Estimated by a model fitted to DFT

Formula & Symmetry & Case & Method & Remark & Result \\
\hline
zinc-blende GaAs & F-43m & Si on Ga's site next to interstitial vanadium (V, which isn't a vacancy) & ML-estimated HSE06 & shallow levels aren't counted & charge-state transition level (+2/+3) referenced to the VBM 0.05 eV \\
3C-SiC & - & one S atom in place of a host Si atom next to one Be atom in place of a host C atom & surrogate HSE06 & - & binding energy of the complex formed via Be_C(-1) + S_Si(+2) → Be_C–S_Si(+1) 2.78 eV \\
Ge & Fd-3m & Ru atom at an interstitial site, q = +4, diamond-cubic & surrogate HSE06 & - & migration barrier 1.3 eV \\
polar orthorhombic HfO2 & - & Ta on Hf's site next to Ti on Hf's site & surrogate HSE06 & - & binding energy (positive if they attract) (Ta_Hf(+1) + Ti_Hf(-1) → Ta_Hf–Ti_Hf(0)) 0.32 eV \\
CuAu-I ordered InGaAs2 & P-4m2 & phosphorus in place of one indium atom paired with silicon at an indium site, an ordered alloy & estimated HSE06 & - & neutral-state association energy 0.16 eV \\
rock-salt MgO & - & Mg-site Fe with an adjacent Mg vacancy [0] & ML-HSE06 & - & migration energy 2.62 eV \\
rhombohedral LaAlO3 & - & single O atom replacing La adjacent to one Sc atom in place of a host Al atom & estimated HSE06 & - & binding energy (positive if they attract) (O_La(+2) + Sc_Al(0) → O_La–Sc_Al(+2)) 0.55 eV \\
zinc-blende ZnS & F-43m & nearest-neighbor pair of Zr in place of one Zn atom and a Mg_Zn substitution & surrogate HSE06 & shallow levels aren't counted & transition level for +2/0 relative to the VBM 2.28 eV \\
SiGe, ordered as zinc blende (the real alloy is random) & - & palladium substituting for germanium beside gallium in place of one silicon atom & estimated HSE06 & - & binding energy for Ga_Si(-1) + Pd_Ge(-1) → Ga_Si–Pd_Ge(-2) -0.13 eV \\
2H-MoS2 & P63/mmc & W atom occupying a Mo site beside Hf substituting for Mo & ML-HSE06 & shallow levels aren't counted & 0/-1 transition level relative to the CBM (downward) 1.29 eV \\
beta-Si3N4 & - & complex of a single Re atom replacing Si and the Zr_Si substitutional defect at nearest-neighbour separation & ML-estimated HSE06 & - & binding energy (attraction positive) for Re_Si(+1) + Zr_Si(0) → Re_Si–Zr_Si(+1) 0.27 eV \\
monoclinic ZrO2 & - & H_i defect and one W atom in place of a host Zr atom side by side & surrogate HSE06 & - & E_B (neutral) 1.61 eV \\
fluorite CaF2 & - & vacancy-mediated Be_Ca (V_Ca partner) [-2] & ML-r2SCAN & - & hopping barrier for long-range diffusion 1.34 eV \\
orthorhombic Si2N2O & - & I_O-Li_i pair & ML-estimated HSE06 & - & binding energy associated with I_O(-1) + Li_i(+1) → I_O–Li_i(0) 1.77 eV \\
zinc-blende InP & F-43m & Cd on In's site next to La on In's site & ML-HSE06 & - & binding energy of the complex formed via Cd_In(-1) + La_In(0) → Cd_In–La_In(-1) 0.03 eV \\
bulk 2H-WS2 & - & one N atom in place of a host S atom next to F substituting for S & ML-predicted HSE06 & - & neutral complex dissociation energy 1.38 eV \\
rutile SnO2 & - & complex of the Ni_Sn substitutional defect and In at a site normally held by Sn at nearest-neighbour separation & ML-estimated HSE06 & shallow levels aren't counted & distance of the -1/-2 level below the conduction band 1.1 eV \\
rutile TiO2 & - & Hf_Ti-C_i complex & ML-estimated HSE06 & shallow levels aren't counted & +2/+1 charge-state transition energy above the VBM 2.31 eV \\
SnO & P4/nmm & interstitially diffusing Ti with charge 0, tetragonal & ML-estimated r2SCAN & - & hopping barrier for long-range diffusion 0.96 eV \\
ZnO & P63mc & interstitial Fe diffusion, wurtzite, charge +3 & ML-estimated r2SCAN & - & migration barrier 0.82 eV \\
zircon-type ZrSiO4 & - & Cu on the Zr sublattice and the As-on-Si substitution side by side & ML-predicted HSE06 & - & E_B (neutral) 5 eV \\
zinc-blende AlAs & - & interstitial Li and Ti at a site normally held by Al side by side & ML-predicted HSE06 & - & binding energy (positive if they attract) (Ti_Al(-1) + Li_i(+1) → Ti_Al–Li_i(0)) 0.67 eV \\
C & Fd-3m & Hf on C's site next to N on C's site & ML-estimated HSE06 & shallow levels aren't counted & +1/0 level, VBM-referenced 3.34 eV \\
wurtzite BeO & - & Cl_O-Cr_i complex & ML-estimated HSE06 & shallow levels aren't counted & 0/-1 thermodynamic level (from VBM) 7.74 eV \\
wurtzite GaN & P63mc & interstitial F next to interstitial Mn & ML-predicted HSE06 & shallow levels aren't counted & transition level above valence band (+2/+1) 0.85 eV \\
BAs & - & Cd interstitial carrying total charge 0, zinc-blende & ML-r2SCAN & - & migration enthalpy 1.24 eV \\
ZnTe & - & mobile interstitial C [-2], zinc-blende & surrogate r2SCAN & - & diffusion barrier 0.78 eV \\
wurtzite AlN & P63mc & C_Al-Ni_i pair & ML-HSE06 & shallow levels aren't counted & ε(-2/-3) above the valence band maximum 4.88 eV \\
alpha-quartz SiO2 & P3221 & substitutional Se on the O site and F at an interstitial site side by side & ML-estimated HSE06 & - & binding energy for Se_O(0) + F_i(-1) → Se_O–F_i(-1) 0.51 eV \\
hexagonal La2O3 & - & complex of aluminum in place of one lanthanum atom and tin at a lanthanum site & surrogate HSE06 & - & binding energy, neutral complex from neutral partners 0.19 eV \\
bixbyite Sc2O3 & - & Al atom occupying a Sc site next to Y in place of one Sc atom & ML-HSE06 & shallow levels aren't counted & thermodynamic charge transition level (0/-1) from the valence band 5.6 eV \\
monoclinic Ga2O3 & - & Mo atom occupying a Ga site paired with Mo replacing a Ga atom & surrogate HSE06 & - & reaction energy gain for Mo_Ga(0) + Mo_Ga(+1) → Mo_Ga–Mo_Ga(+1) 0.12 eV \\